At the ML-r2SCAN+U+rVV10 level, the indium tin oxide InSn3O6 (space group Immm) shows a predicted E_gap of 0.00 eV.